This document contains no calculations or measurements, only machine-learned estimates of what each named method would give. Some random noise has been added.

Result for Ir(001) bonded to ZrO2-terminated BaZrO₃(001) (cubic perovskite structure) with 7.1 atoms/nm² of O in between (remark: this method failed a lab check: a work of adhesion's change between two substrates), estimated r2SCAN+rVV10 level, work of adhesion (energy per area to part the interface into relaxed surfaces, leaving the impurity where the energy is lower): about 1.3 J/m².
Using estimated r²SCAN, we find that the separation energy per unit area (after relaxation, impurity kept on the side that minimizes the energy) for the Ti(0001)/TeO₂(101) (paratellurite structure) interface after the addition of an amount of Mn equivalent to 1/2 ML (remark: not checked against measurements) is 4.7 J/m².
Turning to a layer of Pd(111) on a substrate of PdCoO₂(01-12) (delafossite structure) with 13.5 atoms of N per square nanometre sandwiched between them (remark: not checked against measurements), the estimated r²SCAN relaxed separation work amounts to 0.07 J/m².
Within the estimated r²SCAN approximation, the work of separation after relaxation for an interface holding 9.3e14 O atoms per square centimetre between Cu(111) and B-terminated NbB₂(0001) (aluminium diboride structure) (remark: not checked against measurements) takes the value about 0.9 J/m².
In estimated r2SCAN+rVV10, the relaxed adhesion energy (work per area to split the interface, minimized over which surface keeps the impurity) associated with V-terminated SrVO₃(001) (cubic perovskite structure) coated with Sb(0001), with O at an areal density of 9.8 nm^-2 at the boundary (remark: this method has passed no lab check, and failed one on pairs that react) is 1.7 J/m².
For the Rh(001)/ThO₂(111) (fluorite structure) interface with 11.1 H atoms per square nanometre (remark: not checked against measurements), the relaxed work of separation (impurity left on the energetically preferred surface) expected from estimated r²SCAN is 0.6 J/m².
In the estimated r2SCAN+rVV10 description of HfSiO₄(100) (zircon structure) covered first with an amount of H equivalent to 0.79 ML and then with Cu(111) (remark: this method failed a lab check: a work of adhesion's change between two substrates), the relaxed work of separation is about 0.3 J/m².
This section concerns Al(001) on MoSi₂(001) (molybdenum disilicide structure) with N impurities at 4.3e14 cm⁻² trapped beneath the film (remark: this method has passed no lab check, and failed one on pairs that react), whose relaxed separation work (lower of the values for leaving the impurity on the film or on the substrate) in estimated r2SCAN+rVV10 is 2.5 J/m².
For the relaxed film-substrate work of separation of the Rh(111)/O-terminated PtCoO₂(0001) (delafossite structure) junction incorporating 0.86 ML of Ti (remark: not checked against measurements), estimated r²SCAN yields 5.8 J/m².
